Machine-learning estimates, not calculations

ML-HSE06 run on ZrSiO4 (I41/amd), indium atom occupying a silicon lattice site complexed with a tungsten atom occupying a zirconium lattice site finished: E_b for (In_Si–W_Zr)^{3-} formed from In_Si^{-} + W_Zr^{2-} (> 0 is attractive) = -0.3 eV
ML-HSE06 run on hafnon (HfSiO4), chlorine atom occupying an oxygen lattice site complexed with a lanthanum atom occupying a hafnium lattice site finished: E_b for neutral defects (> 0 is attractive) = 6.54 eV
surrogate HSE06 run on theta-Al2O3, lithium atom occupying an aluminum lattice site complexed with a lithium atom occupying an aluminum lattice site finished: E_b for neutral defects (> 0 is attractive) = 1.33 eV
estimated HSE06 run on zinc-blende CdTe, hydrogen interstitial defect complexed with a nickel interstitial defect finished: E_b for Fermi level in the middle of the gap (> 0 is attractive) = 0.28 eV
ML-estimated HSE06 run on monoclinic ZrO2 (P21/c), barium atom occupying a zirconium lattice site complexed with a magnesium atom occupying a zirconium lattice site finished: E_b for (Ba_Zr–Mg_Zr)^{2-} formed from Ba_Zr^{0} + Mg_Zr^{2-} (> 0 is attractive) = 1.54 eV
surrogate HSE06 run on 4H-SiC, gallium atom occupying a silicon lattice site complexed with a tellurium atom occupying a carbon lattice site finished: E_b for (Ga_Si–Te_C)^{-} formed from Ga_Si^{-} + Te_C^{0} (> 0 is attractive) = 0.39 eV
ML-predicted HSE06 run on cubic InP (F-43m), nickel atom occupying an indium lattice site complexed with a phosphorus interstitial finished: E_b for (Ni_In–P_i)^{-} formed from Ni_In^{-} + P_i^{0} (> 0 is attractive) = 0.86 eV
estimated HSE06 run on monoclinic Ga2O3, barium atom occupying a gallium lattice site complexed with a hydrogen interstitial defect finished: E_b for Fermi level in the middle of the gap (> 0 is attractive) = 0.84 eV